Machine-learning estimates, not calculations

| crystal | theory | remark | work of separation [J/m²] |
|---|---|---|---|
| lithium(110) [Im-3m]/distrontium germanide (100) [Pnma] junction | ML-r²SCAN+rVV10 | this method failed a lab check: work of separation | 0.83 |
| ditungsten carbide (111) [Pbcn]/potassium tetrachloropalladate(II) (001) [P4/mmm] junction | ML-r²SCAN+rVV10 | this method failed a lab check: work of separation | 1.88 |
| vanadium(110) [Im-3m]/niobium triselenide (001) [P21/m] junction | ML-r²SCAN+rVV10 | - | 3.41 |
| antimony(0001) coating on Al-terminated Ti2AlN(0001) | ML-r²SCAN+rVV10 | this method has passed no lab check, and failed one on pairs that react | 0.89 |